Surrogate-model predictions

cubic CdTe, O on Te's site next to Si on Cd's site / surrogate HSE06 (remark: shallow levels aren't counted) / E(+2/0) − E_VBM: 1.18 eV
monoclinic HfO2, C on Hf's site next to Ta on Hf's site / ML-HSE06 / binding energy with the Fermi level at mid-gap: 0.54 eV